Machine-learning estimates, not calculations

* Fm-3m Pb(100) on P42/mnm GeO2(100): surrogate r²SCAN+rVV10 (remark: this method failed a lab check: work of separation) W_sep 0.5 J/m2
* Al3Sc(111)/B-terminated ScB2(0001): surrogate r²SCAN+rVV10 (remark: this method has passed no lab check, and failed one on pairs that react) W_sep 4.1 J/m2
* Pnma NiGe(001) on P6/mmm LaZn5(10-10): surrogate r²SCAN+rVV10 W_sep 2.7 J/m2
* P63/mmc Be(0001) on P42/mnm CrO2(100): surrogate r²SCAN+rVV10 W_sep 2.6 J/m2
* Zr(0001)/V-terminated V3Si(001): surrogate r²SCAN+rVV10 (remark: this method has passed no lab check, and failed one on pairs that react) W_sep 4 J/m2
* P4/mmm NbIr(110) on Fddd TiSi2(111): surrogate r²SCAN+rVV10 W_sep 4.2 J/m2
* Ba2ZrO4(110) with a Ti(10-11) overlayer: surrogate r²SCAN+rVV10 (remark: this method failed a lab check: work of separation) W_sep 1.9 J/m2
* HoHg(110) with a HfMo2(100) overlayer: surrogate r²SCAN+rVV10 W_sep 3.2 J/m2
* P63/mmc AuSn(10-10) on P63/mmc LaSeF(10-10): surrogate r²SCAN+rVV10 (remark: this method failed a lab check: work of separation) W_sep 0.4 J/m2
* P4/nmm HfSiS(001) on Pm-3n Nb3Sn(100): surrogate r²SCAN+rVV10 W_sep 1.5 J/m2
* F-43m NiMnSb(100) on Fd-3m ZnGa2O4(100): surrogate r²SCAN+rVV10 (remark: this method failed a lab check: work of separation) W_sep 2.8 J/m2
* TiAl3(001) with a Ti2InN(0001) overlayer: surrogate r²SCAN+rVV10 W_sep 4.6 J/m2
* CoAl(110)/RuO2(100): surrogate r²SCAN+rVV10 (remark: this method has passed no lab check, and failed one on pairs that react) W_sep 3.2 J/m2
* Cmcm BaPd(010) on I4/mcm Pt3Ge(211): surrogate r²SCAN+rVV10 W_sep 2.4 J/m2
* P-3m1 Ti2O(01-11) on P42/mnm RuO2(101): surrogate r²SCAN+rVV10 W_sep 4.6 J/m2
* cubic SrZrO3(110) with a Ta2C(01-11) overlayer: surrogate r²SCAN+rVV10 (remark: this method failed a lab check: work of separation) W_sep 1.8 J/m2
* Tm2O2S(0001) with a RuTe2(110) overlayer: surrogate r²SCAN+rVV10 W_sep 0.6 J/m2
* ThO2(111) with a ZrTe5(010) overlayer: surrogate r²SCAN+rVV10 (remark: this method failed a lab check: work of separation) W_sep 0.3 J/m2
* Lu2Ti2O7(100) with a Mo2B(101) overlayer: surrogate r²SCAN+rVV10 (remark: this method failed a lab check: work of separation) W_sep 1.6 J/m2
* K(110) on Ta-ended TaN(10−11) (tungsten carbide structure): surrogate r²SCAN+rVV10 (remark: this method has passed no lab check, and failed one on pairs that react) W_sep 1 J/m2
* P-3m1 CaCd2P2(0001) on R-3m RbLuO2(10-14): surrogate r²SCAN+rVV10 W_sep 0.7 J/m2
* Ca(111) on GeO2(101) (rutile structure): surrogate r²SCAN+rVV10 (remark: this method failed a lab check: a work of adhesion's change between two substrates) W_sep 3.8 J/m2
* Sm(0001) with a TiC(100) overlayer: surrogate r²SCAN+rVV10 W_sep 2.6 J/m2
* PtSe2(0001) with a PdSb2(110) overlayer: surrogate r²SCAN+rVV10 W_sep 0.7 J/m2